Estimates for ideal, clean interfaces

film of zinc silicon nitride (010) (Pna2$_1$) on antimony telluride (0001) (R$\bar{3}$m)
functional: estimated r2SCAN+rVV10
work of separation W$_{sep}$: 0.45 J m⁻²

film of zirconium trialuminide (101) (I4/mmm) on molybdenum(110) (Im$\bar{3}$m)
functional: estimated r2SCAN+rVV10
work of separation W$_{sep}$: 4.03 J m⁻²